Estimates, from a fitted model

# ML-estimated Debye temperature θ_D [kelvins]; ML-estimated hardness [gigapascals]; ML-estimated average volume per atom [Å³ per atom]; ML-estimated enthalpy of formation from the elements [eV/atom]; ML-estimated thermal conductivity λ [W/(cm K)]
Hf<sub>3</sub>Sb = 184, 5.3, 21.6, -0.52, 0.067
TlLa<sub>0.02</sub>Sb<sub>1.98</sub> = 135, 1.35, 30.0, -0.05, 0.047
Ni<sub>7</sub>Se<sub>3</sub> = 307, 2.93, 13.41, -0.24, 0.10
Fe<sub>2</sub>NiTa = 367, 6.6, 12.70, -0.18, 0.24
RbZnBi = 159, 1.19, 34.7, -0.35, 0.019
KI<sub>0.9</sub>Cl<sub>0.1</sub> = 135, 0.088, 42.7, -1.74, 0.018
MnCeGe<sub>3</sub> = 270, 4.40, 19.01, -0.54, 0.051
CaZn3PbF12 = 323, 2.75, 12.65, -2.74, 0.013
Cr<sub>2</sub>GeIr = 348, 7.3, 13.27, -0.23, 0.067
MoYBa<sub>2</sub>O<sub>6</sub> = 446, 9.3, 14.76, -3.06, 0.030
LuSb12Ru4 (No. 204) = 263, 4.68, 23.1, -0.33, 0.021
Pt<sub>3</sub>Tb<sub>3</sub>Sb = 210, 5.1, 22.1, -1.20, 0.10
ZrTaTi = 183, 2.92, 19.69, -0.04, 0.15
Cmcm GdNi5Sb3 = 297, 5.5, 16.55, -0.51, 0.12
Au<sub>0.9</sub>Pt<sub>0.1</sub>La<sub>2</sub> = 150, 1.88, 30.3, -0.61, 0.019
FeKAs = 242, 2.65, 23.4, -0.40, 0.050